Machine-learning estimates, not calculations

| crystal | case | functional | remark | E(+4/+3) − E_VBM [eV] |
|---|---|---|---|---|
| monoclinic HfO2 | complex of substitutional C on the Hf site and the Ta_Hf substitutional defect at nearest-neighbour separation | ML-HSE06 | shallow levels aren't counted | 0.07 |